amorphous gallium-germanium-arsenic-sulfur (7 at.% Ga, 35 at.% Ge, 19 at.% As and 39 at.% S) by ML-r2SCAN+rVV10 (remark: a learned potential made the glass) -> modulus of elasticity 39.9 GPa
Na2MgSiSe4 (C2) by ML-HSEsol -> estimated E_gap 3.34 eV
Au3Zn on Si(110) by ML-r2SCAN with HSE06 band edges (remark: this method failed a lab check) -> barrier height ΦBn 0.74 eV
Nb3SiO6F6 (Im-3m), (100) surface by ML-r2SCAN -> surface energy γ 0.60 J m-2
Ca7V4Te12O41 (P-1) by ML-r2SCAN -> hole effective mass mh* 10.4 m_e
Zn2WO4 (R-3) by ML-r2SCAN+U -> shear modulus G 38.9 GPa
In10As3P3Se6 (Cm) by ML-G0W0 with spin-orbit coupling -> estimated E_gap 1.10 eV
CaPt2In (P63/mmc) by ML-r2SCAN -> plasma energy ħω_p 5.09 eV